A fitted model's guesses for materials that may not exist (not first-principles results)

## tetragonal sodium aluminum sulfide NaAl$_2$S$_4$ in P$\bar{4}$2m, No. 111
ML-r2SCAN results
centroid of the phonon DOS: 245 1/cm

## rhombohedral strontium yttrium tantalum oxide Sr$_2$YTaO$_6$ in R$\bar{3}$, No. 148
ML-r2SCAN results
centroid of the phonon DOS: 296 1/cm

## monoclinic HoO$_6$SbSr$_2$ in P2$_1$/c, No. 14
ML-r2SCAN results
centroid of the phonon DOS: 309 1/cm

## Li4Sr2CdSi2N6 in C2/m
ML-r2SCAN results
centroid of the phonon DOS: 406 1/cm

## orthorhombic Bi$_3$Rh$_8$Te$_3$ in Pmmm, No. 47
ML-r2SCAN results
centroid of the phonon DOS: 122 1/cm

## TmYO2Cl2 in P3m1
ML-r2SCAN results
centroid of the phonon DOS: 260 1/cm

## Sr3Ti2O8 in C2
ML-r2SCAN+U results
centroid of the phonon DOS: 328 1/cm

## cubic magnesium platinum silicide Mg$_5$Pt$_{10}$Si$_{16}$ in F$\bar{4}$3m, No. 216
ML-r2SCAN results
centroid of the phonon DOS: 233 1/cm

## orthorhombic C$_6$Sb$_2$Ti$_9$ in Immm, No. 71
ML-r2SCAN results
centroid of the phonon DOS: 355 1/cm

## ZrAg2P2 in P-3m1
ML-r2SCAN results
centroid of the phonon DOS: 169 1/cm

## rhombohedral Mn$_2$O$_{14}$Sb$_3$Y$_3$ in R$\bar{3}$m, No. 166
ML-r2SCAN+U results
centroid of the phonon DOS: 354 1/cm

## rhombohedral gallium hydride GaH$_3$ in R$\bar{3}$c, No. 167
ML-r2SCAN results
centroid of the phonon DOS: 918 1/cm

## orthorhombic As$_7$N$_3$Ni$_{13}$Sn$_2$Yb$_2$ in Imm2, No. 44
ML-r2SCAN results
centroid of the phonon DOS: 205 1/cm

## Li3TaO4 in C2/c
ML-r2SCAN results
centroid of the phonon DOS: 378 1/cm

## trigonal Bi$_2$S$_6$Sr$_5$Te$_2$ in P$\bar{3}$m1, No. 164
ML-r2SCAN+rVV10 results
centroid of the phonon DOS: 142 1/cm

## rhombohedral As$_2$BaNb$_2$O$_{11}$ in R$\bar{3}$c, No. 167
ML-r2SCAN results
centroid of the phonon DOS: 381 1/cm

## AgLaTe2 in P-421m
ML-r2SCAN+rVV10 results
centroid of the phonon DOS: 89 1/cm

## monoclinic indium tin chloride In$_2$Sn$_3$Cl$_8$ in C2/m, No. 12
ML-r2SCAN+rVV10 results
centroid of the phonon DOS: 109 1/cm

## monoclinic lithium indium fluoride Li$_3$In$_2$F$_8$ in C2/m, No. 12
ML-r2SCAN+rVV10 results
centroid of the phonon DOS: 263 1/cm

## tetragonal Br$_7$In$_7$N$_2$ReZr$_{14}$ in I$\bar{4}$m2, No. 119
ML-r2SCAN results
centroid of the phonon DOS: 163 1/cm

## tetragonal mercury nickel sulfide HgNi$_2$S$_3$ in I4/mmm, No. 139
ML-r2SCAN results
centroid of the phonon DOS: 204 1/cm

## monoclinic cadmium tungsten sulfide Cd$_3$W$_2$S$_8$ in C2/c, No. 15
ML-r2SCAN+U results
centroid of the phonon DOS: 206 1/cm

## orthorhombic MnS$_4$SiZr$_2$ in Pmn2$_1$, No. 31
ML-r2SCAN results
centroid of the phonon DOS: 227 1/cm

## hexagonal samarium nickel gallium sulfide Sm$_3$NiGaS$_7$ in P6$_3$, No. 173
ML-r2SCAN results
centroid of the phonon DOS: 195 1/cm